# Predictions of a model fitted to DFT for real and hypothetical materials (not calculations)

We ran ML-DFT-r2SCAN on the Sc-Pt-Al compound Sc2PtAl [Pmm2, no. 25] and found that its bare Drude plasma energy is 3.64 eV. When the Bi-Fe-Co compound BiFe2Co3 [P6/mmm, no. 191] is calculated with ML-DFT-r2SCAN, the bare Drude plasma energy is 4.60 eV. We ran ML-DFT-r2SCAN on CaO2Ga [P63/mmc, no. 194] and found that its bare Drude plasma energy is 3.93 eV. We ran ML-DFT-r2SCAN on Zn2Pd2Pt2InAl [P-4m2, no. 115] and found that its bare Drude plasma energy is 7.25 eV.